One useful number: BaS4N4F3 has an ML-estimated band gap of 1.91 eV.